Estimated by a model fitted to DFT

We ran ML-r2SCAN+rVV10 on a monoclinic Ta₂Te₃ (20-1)/β-Co (110) stack and found that its work of separation is 1.3 J/m².

We ran ML-r2SCAN+rVV10 on a NaCl-type PaAs (100)/antifluorite Rh₂P (110) stack and found that its work of separation is 2.71 J/m².